Machine-learning estimates for known or invented materials (not first-principles results)

Calculations on gadolinium vanadium oxide (Gd$_2$VO$_5$) (Pm) with ML-r2SCAN+U yield a formation energy per atom of -3.4 eV/atom.
With ML-DFT-r2SCAN, we obtain for a (110)-oriented surface of Pr$_5$Tl$_3$ intermetallic (I4/mcm) a surface formation energy of 0.9 J/m^2.
Calculations on the O$_7$Sc$_2$Te$_2$ (110) surface (Cmm2) with ML-DFT-PBEsol yield an IP of 6.3 eV.
Calculations on Ag2RuF6 (P4/mnc) with ML-DFT-r2SCAN (remark: without LO-TO splitting) yield a highest optical phonon frequency at Γ of 601 1/cm.
With ML-r2SCAN+D3, we obtain for a-Ge$_{0.17}$Si$_{0.09}$Se$_{0.63}$S$_{0.11}$ (remark: a learned potential made the glass) an energy of formation per atom of -0.2 eV/atom.
Calculations on Al$_2$Be$_2$H$_{16}$LaLi$_3$ (Iba2) with ML-DFT-r2SCAN yield a m$_h$* of 1.4 m₀.
Calculations on amorphous Si50P38Lu12 oxynitride with 28% N with ML-DFT-r2SCAN (remark: a learned potential made the glass) yield a static dielectric constant ε$_0$ of 6.2.
Calculations on NbRh3 on Ga2AsP(001) with ML-r2SCAN with HSE06 band edges (remark: this method failed a lab check) yield an n-type barrier height of 1.0 eV.
With ML-DFT-r2SCAN, we obtain for Sc$_6$OsCo$_5$ intermetallic (Immm) a room-temperature resistivity of 9 uOhm cm.
With ML-DFT-r2SCAN, we obtain for the Cs$_6$O$_{12}$PbSr$_2$Ti$_3$ (10$\bar{1}$10) surface (R$\bar{3}$m) an IP of 3.3 eV.
With ML-DFT-r2SCAN, we obtain for a (131)-oriented surface of Sm$_2$Cu$_2$Tl intermetallic (Cmmm) a surface formation energy of 1.1 J/m^2.
With an ML model of a learned potential, we obtain for a-Mg$_{0.5}$Sc$_{0.25}$Al$_{0.25}$O$_{1.25}$ a density of 3.2 g/cc.